Machine-learning estimates, not calculations

ML-estimated r2SCAN+rVV10 run on TiAl (101) coating on LiF (001) (rock salt structure) (remark: this method failed a lab check: a work of adhesion's change between two substrates) finished: work of separation = 0.36 J/m²
ML-estimated r2SCAN+rVV10 run on Cmcm ZrSi2(001) on P21/c ZrO2(11-1) (remark: this method failed a lab check: work of separation) finished: work of separation = 1.26 J/m²
ML-estimated r2SCAN+rVV10 run on Ti2GaN (0001) covered by ZrB2 (10-11) finished: work of separation = 4.23 J/m²
ML-estimated r2SCAN+rVV10 run on Ac2O3 (0001) covered by Rb2Se (111) finished: work of separation = 0.2 J/m²
ML-estimated r2SCAN+rVV10 run on Al4CO4 (110) covered by LiPd (10-11) (remark: this method failed a lab check: work of separation) finished: work of separation = 1.65 J/m²
ML-estimated r2SCAN+rVV10 run on NiAs (10-10) covered by V2C (010) finished: work of separation = 2.84 J/m²
ML-estimated r2SCAN+rVV10 run on Y2C (0001) covered by Ta2N (10-10) finished: work of separation = 2.61 J/m²
ML-estimated r2SCAN+rVV10 run on CoAl (110) coating on NiSi (111) (MnP structure) (remark: this method has passed no lab check, and failed one on pairs that react) finished: work of separation = 3.62 J/m²